Neural-network predictions for possibly hypothetical materials (not first-principles results).

Sb0.5Te0.31Ge0.19 glass
functional: ML-r²SCAN+rVV10
remark: a learned potential made the glass
formation energy relative to the pure elements: 0.09 eV per atom

amorphous Sn46Zn37Mg17 oxide
functional: ML-r²SCAN+rVV10
remark: a learned potential made the glass
formation energy relative to the pure elements: -1.87 eV per atom

silicon boron zirconium tantalum oxynitride glass (Si0.69B0.19Zr0.08Ta0.04O1.128N0.531)
functional: ML-r²SCAN+rVV10
remark: a learned potential made the glass
formation energy relative to the pure elements: -2.26 eV per atom

Sn0.43Zn0.4W0.09Ga0.08O1.65 glass
functional: ML-r²SCAN+rVV10
remark: a learned potential made the glass
formation energy relative to the pure elements: -1.78 eV per atom

Zr0.64P0.33Mo0.03 glass
functional: ML-DFT-r2SCAN
remark: a learned potential made the glass
formation energy relative to the pure elements: -0.91 eV per atom

Si-N-C glass (16 at.% N and 14 at.% C, balance Si, ρ = 2.555 g/cm³)
functional: ML-r²SCAN+rVV10
remark: a learned potential made the glass
formation energy relative to the pure elements: -0.05 eV per atom

Ti0.73Zr0.27Ox glass
functional: ML-r²SCAN+rVV10
remark: a learned potential made the glass
formation energy relative to the pure elements: -3.41 eV per atom

Sn0.47Ga0.43Zn0.1O1.69 glass
functional: ML-r²SCAN+rVV10
remark: a learned potential made the glass
formation energy relative to the pure elements: -1.83 eV per atom

amorphous As48Ge15Se21Te16
functional: ML-r²SCAN+rVV10
remark: a learned potential made the glass
formation energy relative to the pure elements: 0.03 eV per atom

Sr0.37Ba0.29Ge0.25Si0.09O1.34 glass
functional: ML-r²SCAN+rVV10
remark: a learned potential made the glass
formation energy relative to the pure elements: -2.83 eV per atom

Fe0.63B0.3Ag0.07 glass (ρ = 2.628 g/cm³)
functional: ML-r²SCAN+rVV10
remark: a learned potential made the glass
formation energy relative to the pure elements: 0.28 eV per atom

B0.5W0.37Nb0.13 glass
functional: ML-DFT-r2SCAN
remark: a learned potential made the glass
formation energy relative to the pure elements: -0.11 eV per atom

Al0.52Si0.38B0.1O1.69 glass
functional: ML-r²SCAN+rVV10
remark: a learned potential made the glass
formation energy relative to the pure elements: -3.01 eV per atom

Pb0.69K0.2Ti0.11O1.01 glass
functional: ML-r²SCAN+rVV10
remark: a learned potential made the glass
formation energy relative to the pure elements: -1.65 eV per atom

Mo0.9Zr0.05Hf0.05 glass
functional: ML-DFT-r2SCAN
remark: a learned potential made the glass
formation energy relative to the pure elements: 0.28 eV per atom

amorphous Si63Y19Li18 oxynitride with 33% N
functional: ML-r²SCAN+rVV10
remark: a learned potential made the glass
formation energy relative to the pure elements: -2.45 eV per atom

amorphous Sb49Zn47Cu4 oxide
functional: ML-r²SCAN+rVV10
remark: a learned potential made the glass
formation energy relative to the pure elements: -1.57 eV per atom

Si0.66B0.23K0.11O1.72 glass
functional: ML-r²SCAN+rVV10
remark: a learned potential made the glass
formation energy relative to the pure elements: -2.84 eV per atom

Cu0.4Ni0.36Zr0.16P0.08 glass
functional: ML-DFT-r2SCAN
remark: a learned potential made the glass
formation energy relative to the pure elements: -0.26 eV per atom

amorphous C35Ti18N29H18 at 2.920 g/cm³
functional: ML-r²SCAN+rVV10
remark: a learned potential made the glass
formation energy relative to the pure elements: -0.23 eV per atom

In0.6Zn0.27W0.13O1.56 glass
functional: ML-r²SCAN+rVV10
remark: a learned potential made the glass
formation energy relative to the pure elements: -1.82 eV per atom

Zn0.62Ga0.24Si0.08Sn0.06O1.26 glass
functional: ML-r²SCAN+rVV10
remark: a learned potential made the glass
formation energy relative to the pure elements: -1.84 eV per atom

Sr0.64H0.36 glass (ρ = 1.881 g/cm³)
functional: ML-r²SCAN+rVV10
remark: a learned potential made the glass
formation energy relative to the pure elements: -0.38 eV per atom

Sb0.63S0.24As0.13 glass
functional: ML-r²SCAN+rVV10
remark: a learned potential made the glass
formation energy relative to the pure elements: 0.01 eV per atom